# Estimates from a network trained on simulations

When I4/mmm XeF2(101) on R-3m RbPrSe2(10-14) is calculated with ML-r²SCAN+rVV10 (remark: this method failed a lab check), the W_sep is 1.04 J/m². When interstitial Au in Cu2GeS3 in Cc is calculated with an ML model of the study of a defect (r²SCAN, against HSE06's band edges) (remark: further charges may be stable), the ΔHf of the defect at EF = E_VBM + Eg/2 in its most favorable growth limit is 2.27 eV.